Values estimated by a neural network for real and hypothetical materials

formula & symmetry & case & functional & ionization potential [eV] \\
\hline
Zn$_{3}$Nb$_{2}$S$_{8}$ & No. 64 & (0 0 1) face, from the bulk band edges & ML-r2SCAN & 6.11 \\
AgTa3O8 & C2/c & (110) surface, from the bulk band edges & ML-HSE06 & 8.27 \\
Sc$_{2}$ZrO$_{5}$ & No. 15 & (0 0 1) face, from the bulk band edges & ML-r2SCAN & 6.08 \\
CaMnSi2O6 & C2/c & (11-1) surface, from the bulk band edges & ML-r2SCAN+U & 4.87 \\
CsCaP$_{3}$O$_{9}$ & No. 62 & (1 2 1) face, from the bulk band edges & ML-r2SCAN & 8.06 \\
NaTlS$_{2}$ & No. 166 & (10$\bar{1}$4) face, from the bulk band edges & ML-HSE06 & 5.80 \\
LiAc$_{2}$HO$_{3}$ & No. 71 & (1 0 1) face, from the bulk band edges & ML-r2SCAN & 4.31 \\
Fe4O3F7 & Pmmn & (001) surface, from the bulk band edges & ML-r2SCAN+U & 7.70 \\